Calculated results with some random noise added

alpha-GaN, Cd-Si pair (CdGa–SiGa)
functional: approximate HSE06
(+/0) CTL above the VBM: 0.22 eV

alpha-Al2O3, Mg-Cu pair (Mg(Al)–Cu(i))
functional: approximate HSE06
remark: Mg_Al–Cu_i can rearrange into a lower defect
binding energy of the complex (energy cost of separating the pair) for neutral pair from neutral constituents: 8.07 eV

HfO2 (Pca2_1, No. 29), Sc-Sr pair (ScHf–SrHf)
functional: approximate HSE06
(0/-) CTL below the CBM: 5.14 eV